Output of a DFT surrogate:

crystal & symmetry & functional & result \\
\hline
PtCu$_{2}$Ho$_{2}$Ba$_{3}$O$_{10}$ & C2/m & ML-DFT-r2SCAN & energy separation to the next conduction band of the same spin 0.02 eV \\
Ru$_{4}$Co$_{3}$Mn$_{2}$Zr$_{7}$ & Cmcm & ML-DFT-r2SCAN & absorptive part of the interband relative permittivity at 1 eV 35.0 \\
Sn$_{2}$Mg$_{3}$CuSe$_{8}$ & Imm2 & ML-DFT-r2SCAN & θ$_{Debye}$ 220 K \\
Ag$_{16}$Nb$_{3}$TiY$_{3}$Ca & R$\bar{3}$m & ML-DFT-r2SCAN & θ$_{Debye}$ 252 K \\